Machine-learning estimates

Task: estimate the ML-r²SCAN+U result for the (100) face of Na4MgZnNi2F12 (C2/c, no. 15).
Answer: surface energy 0.6 J/m²

Q: What does ML-r²SCAN on a learned potential's paths give for oxygen vacancy (Vac_O) diffusion in C3H9Li2NO7S (P-1, no. 2) (ion charge: -2, path: the easiest)?
A: The migration barrier is 0.9 eV.